# Approximate values from a learned model for possibly hypothetical materials (not calculations)

We ran ML-r2SCAN+rVV10 on Ba₂CaBi₂ [#72] and found that its G-modulus is 12.2 GPa.